Machine-learning estimates, not calculations

estimated r2SCAN+rVV10 run on B2 PrCd(100) with an orthorhombic Ru2Si(100) overlayer finished: work of separation = 4.46 J/m²